KMn₂TlSb₆S₁₂ (No. 159), T = 300 K by ML-DFT (r2SCAN) -> median speed (heat carriers) 1.41 km/s
CaGa₂O₄ (No. 11), T = 300 K by ML-DFT (r2SCAN) -> median speed (heat carriers) 3.87 km/s
SrZn(SO₄)₂ (No. 148), T = 300 K by ML-DFT (r2SCAN) -> median speed (heat carriers) 2.64 km/s
TaAl₁₅Sb₁₂As₄ (No. 160), T = 300 K by ML-r2SCAN+rVV10 -> median speed (heat carriers) 2.24 km/s
RaBa₂V₂O₈ (No. 148), T = 300 K by ML-DFT (r2SCAN) -> median speed (heat carriers) 2.00 km/s
AgNiRhF₆ (No. 163), T = 300 K by ML-r2SCAN+U -> median speed (heat carriers) 1.75 km/s
BaPr₂Lu₂O₇ (No. 4), T = 300 K by ML-DFT (r2SCAN) -> median speed (heat carriers) 2.52 km/s
Na₃LiCaScBr₉ (No. 176), T = 300 K by ML-r2SCAN+rVV10 -> median speed (heat carriers) 1.47 km/s
Mg₂Ti₃O₈ (No. 15), T = 300 K by ML-DFT (r2SCAN) -> median speed (heat carriers) 4.10 km/s
Mg₃(AsO₄)₂ (No. 14), T = 300 K by ML-r2SCAN+U -> median speed (heat carriers) 3.23 km/s
NaErW2O8 (P2/c), at 300 K by ML-DFT (r2SCAN) -> median speed (heat carriers) 2.08 km/s
Ga₂S₃ (No. 9), T = 300 K by ML-r2SCAN+rVV10 -> median speed (heat carriers) 2.41 km/s
Cu₂CdGe₃S₈ (No. 5), T = 300 K by ML-r2SCAN+rVV10 -> median speed (heat carriers) 2.36 km/s
Co(IO₃)₄ (No. 4), T = 300 K by ML-r2SCAN+U -> median speed (heat carriers) 1.84 km/s
MnZrO3 (P21/m), at 300 K by ML-r2SCAN+rVV10 -> median speed (heat carriers) 3.31 km/s
SrBi₂O₄ (No. 12), T = 300 K by ML-r2SCAN+rVV10 -> median speed (heat carriers) 1.85 km/s
BiNbO₄ (No. 15), T = 300 K by ML-DFT (r2SCAN) -> median speed (heat carriers) 2.16 km/s
NaYW2O8 (C2/c), at 300 K by ML-DFT (r2SCAN) -> median speed (heat carriers) 2.30 km/s
GaLi₂O₅ (No. 140), T = 300 K by ML-r2SCAN+U -> median speed (heat carriers) 3.60 km/s
Ca₂CeTiO₆ (No. 14), T = 300 K by ML-DFT (r2SCAN) -> median speed (heat carriers) 3.34 km/s
Y5Ru2O12 (C2/m), at 300 K by ML-DFT (r2SCAN) -> median speed (heat carriers) 3.42 km/s
Rb₂CaP₄O₁₂ (No. 125), T = 300 K by ML-DFT (r2SCAN) -> median speed (heat carriers) 2.34 km/s
Sr₃TiP₄S₈O₆ (No. 43), T = 300 K by ML-DFT (r2SCAN) -> median speed (heat carriers) 1.98 km/s
RbYTe2 (R-3m), at 300 K by ML-r2SCAN+rVV10 -> median speed (heat carriers) 1.60 km/s
Sr₂PuTiO₆ (No. 14), T = 300 K by ML-DFT (r2SCAN) -> median speed (heat carriers) 2.73 km/s
CuSn₂InSe₄ (No. 8), T = 300 K by ML-r2SCAN+rVV10 -> median speed (heat carriers) 1.47 km/s
CaBi6O4(AsO4)4 (P-1), at 300 K by ML-DFT (r2SCAN) -> median speed (heat carriers) 1.86 km/s
BaSrAl₄O₈ (No. 44), T = 300 K by ML-DFT (r2SCAN) -> median speed (heat carriers) 2.85 km/s
Na2ZrGe2O7 (P-1), at 300 K by ML-DFT (r2SCAN) -> median speed (heat carriers) 2.63 km/s
Ca₄Ho₆O₁₃ (No. 217), T = 300 K by ML-DFT (r2SCAN) -> median speed (heat carriers) 2.55 km/s
Mn₄Fe₅Sn₂Ge₂O₁₉ (No. 1), T = 300 K by ML-r2SCAN+U -> median speed (heat carriers) 3.31 km/s